Machine-learning estimates, not calculations

quartz (O2Si) (space group P3221, no. 154), Te_O–Mg_Si center
functional: ML-predicted HSE06 hybrid DFT
pairing energy for (Mg_Si–Te_O)•• from Mg_Si• + Te_O• (> 0 is attractive): 6.44 eV

HfZrO4 (space group Pc), Mn on Zr's site next to O on Hf's site, an ordered alloy
functional: estimated HSE06 hybrid DFT
pairing energy for Fermi level at the conduction band minimum (> 0 is attractive): -1.24 eV